Approximate values from a learned model for known or invented materials (not calculations):

When monoclinic Sn₂K₂S₅ (space group C2/c) is calculated with ML-DFT (r2SCAN), the electronic contribution to the dielectric constant from r2SCAN is 4.99.